# Surrogate-model predictions for possibly hypothetical materials (not first-principles results)

| crystal | symmetry | case | theory | result |
|---|---|---|---|---|
| La2GeCrO6 | P21/c | at 300 K | ML-r²SCAN+U | isotope-pure lattice thermal conductivity (LTC) 4.1 W/(m·K) |
| RbLuPo2 | R-3m | at 300 K | ML-DFT-r2SCAN | isotope-pure lattice thermal conductivity (LTC) 1.88 W/(m·K) |
| BaCa2O18Se3Sn3 | No. 149 | temperature: 300 | ML-DFT-r2SCAN | average LTC at 300 K excluding isotope scattering, from r2SCAN Boltzmann transport calculations 4.8 W/(m·K) |
| AlF6Fe | No. 5 | temperature: 300 K | ML-r²SCAN+U | isotope-pure lattice thermal conductivity (LTC) 8.0 W/(m·K) |
| Ba4CrGeS8 | No. 26 | temperature: 300 K | ML-DFT-r2SCAN | isotope-pure lattice thermal conductivity (LTC) 0.83 W/(m·K) |
| MgZn2MoN4 | I-42m | at 300 K | ML-DFT-r2SCAN | isotope-pure lattice thermal conductivity (LTC) 37 W/(m·K) |
| MnZnSe2 | Cm | at 300 K | ML-r²SCAN+rVV10 | isotope-pure lattice thermal conductivity (LTC) 9.9 W/(m·K) |
| ordered Ga0.5Al0.5Sb | No. 160 | temperature: 300 | ML-DFT-r2SCAN | average LTC at 300 K excluding isotope scattering, from r2SCAN Boltzmann transport calculations 42 W/(m·K) |
| InSe2Sr | No. 1 | temperature: 300 K | ML-r²SCAN+rVV10 | isotope-pure lattice thermal conductivity (LTC) 0.92 W/(m·K) |
| Li3Se4 | No. 12 | temperature: 300 | ML-DFT-r2SCAN | average LTC at 300 K excluding isotope scattering, from r2SCAN Boltzmann transport calculations 1.29 W/(m·K) |
| AlHg6P17 | No. 186 | temperature: 300 | ML-DFT-r2SCAN | average LTC at 300 K excluding isotope scattering, from r2SCAN Boltzmann transport calculations 0.82 W/(m·K) |
| BiCa2O6V | No. 166 | temperature: 300 | ML-DFT-r2SCAN | average LTC at 300 K excluding isotope scattering, from r2SCAN Boltzmann transport calculations 1.85 W/(m·K) |
| Ca5Ge2N6 | No. 15 | temperature: 300 K | ML-DFT-r2SCAN | isotope-pure lattice thermal conductivity (LTC) 1.65 W/(m·K) |
| K6OTe2 | No. 164 | temperature: 300 K | ML-r²SCAN+rVV10 | isotope-pure lattice thermal conductivity (LTC) 1.02 W/(m·K) |
| BaYPo2F | P4/mmm | at 300 K | ML-r²SCAN+rVV10 | isotope-pure lattice thermal conductivity (LTC) 1.90 W/(m·K) |
| ordered Mg0.2Cd0.8O | No. 87 | - | ML-DFT-r2SCAN | average LTC at 300 K excluding isotope scattering, from r2SCAN Boltzmann transport calculations 5.0 W/(m·K) |
| CeK2N2 | No. 164 | temperature: 300 K | ML-DFT-r2SCAN | isotope-pure lattice thermal conductivity (LTC) 4.3 W/(m·K) |
| CdLa2O6Ti | No. 14 | temperature: 300 K | ML-r²SCAN+U | isotope-pure lattice thermal conductivity (LTC) 2.72 W/(m·K) |
| Au3InIr3P7Si7 | No. 11 | temperature: 300 K | ML-DFT-r2SCAN | isotope-pure lattice thermal conductivity (LTC) 2.39 W/(m·K) |
| ClO3PmSn | No. 12 | - | ML-DFT-r2SCAN | average LTC at 300 K excluding isotope scattering, from r2SCAN Boltzmann transport calculations 4.3 W/(m·K) |
| Cs2Pb2Se3 | No. 198 | - | ML-r²SCAN+rVV10 | average LTC at 300 K excluding isotope scattering, from r2SCAN Boltzmann transport calculations 0.305 W/(m·K) |
| MgCoS2 | P63/mmc | temperature: 300 | ML-r²SCAN+rVV10 | average LTC at 300 K excluding isotope scattering, from r2SCAN Boltzmann transport calculations 6.1 W/(m·K) |
| In4SiSb2Te | I-4 | temperature: 300 | ML-r²SCAN+rVV10 | average LTC at 300 K excluding isotope scattering, from r2SCAN Boltzmann transport calculations 6.0 W/(m·K) |
| CuO7Se2 | No. 2 | temperature: 300 K | ML-DFT-r2SCAN | isotope-pure lattice thermal conductivity (LTC) 1.55 W/(m·K) |